These calculated values have been blurred a little, so none is exact.

Entry for the largely disordered aluminum/a-HfO2 interface, interfacial oxygen 7 nm⁻² (remark: a learned potential made the glass): approximate r2SCAN W_sep (unrelaxed) = about 3.30 J m-2.
In the approximate r2SCAN+rVV10 description of 1L-SnS/ruthenium aluminide (110), the Wad (unrelaxed) is about 1.45 J m-2.
The approximate r2SCAN functional places the W_sep (unrelaxed) for the Ta3Zr/a-HfO2 interface (remark: a learned potential made the glass) at 2.73 J m-2.
For the Wad (unrelaxed) for 1L-PdSe2/palladium(111), the approximate r2SCAN+rVV10 value is about 2.0 J m-2.
For 1L-ZrSe2/zinc(10-10), the Wad (unrelaxed) expected from approximate r2SCAN+rVV10 is 0.76 J m-2.
The table lists the approximate r2SCAN W_sep (unrelaxed) for largely disordered MoTl on amorphous ZrO2 with 4.5 O/nm² between them (remark: a learned potential made the glass) as 2.8 J m-2.
Checked the approximate r2SCAN W_sep (unrelaxed) for the crystalline Mo3NbC4/a-HfO2 interface, interfacial oxygen 2 nm⁻² (remark: a learned potential made the glass) and got 3.2 J m-2.
Next is 1L-α-In2Se3 (tetrahedral indium down)/PdBi2, where approximate r2SCAN+rVV10 puts the Wad (unrelaxed) at 0.23 J m-2.
This section concerns the crystalline MoAlN2/a-HfO2 interface, interfacial oxygen 7 nm⁻² (remark: a learned potential made the glass), whose W_sep (unrelaxed) in approximate r2SCAN is about 2.9 J m-2.
What does approximate r2SCAN give for the W_sep (unrelaxed) of the CoW/a-SiO2 interface (remark: a learned potential made the glass)? 1.54 J m-2.
For 1L-ZrS3/zinc(10-10), the Wad (unrelaxed) expected from approximate r2SCAN+rVV10 is about 0.64 J m-2.
With approximate r2SCAN, the W_sep (unrelaxed) for crystalline WC on amorphous HfSiO4 with 4.5 O/nm² between them (remark: a learned potential made the glass) is 2.2 J m-2.
What does approximate r2SCAN give for the W_sep (unrelaxed) of Sr3Ru on amorphous ZrO2 (remark: a learned potential made the glass)? about 2.66 J m-2.
The entry for the largely disordered AlSr/a-Al2O3 interface, interfacial oxygen 7 nm⁻² (remark: a learned potential made the glass) records the approximate r2SCAN W_sep (unrelaxed) as 2.7 J m-2.
The W_sep (unrelaxed) for the crystalline tungsten carbide/a-HfO2 interface, interfacial oxygen 4.5 nm⁻² (remark: a learned potential made the glass), according to approximate r2SCAN, is about 3.6 J m-2.
Result for the crystalline Ag3Ni/a-ZrO2 interface, interfacial oxygen 2 nm⁻² (remark: a learned potential made the glass), approximate r2SCAN level, W_sep (unrelaxed): about 1.89 J m-2.
Modelling crystalline ScZrN2 on amorphous HfO2 with 2 O/nm² between them (remark: a learned potential made the glass) with approximate r2SCAN, one finds that the W_sep (unrelaxed) is about 4.70 J m-2.
